Surrogate-model predictions

wurtzite GaN, extra, interstitial C atom next to a Li interstitial
functional: ML-HSE06
reaction energy gain for C_i(+2) + Li_i(+1) → C_i–Li_i(+3): -0.61 eV

zircon, ZrSiO4, Ge on the Zr site beside Ag on the Si site
functional: ML-HSE06
binding energy for Ag_Si(-3) + Ge_Zr(-2) → Ag_Si–Ge_Zr(-5): -1.34 eV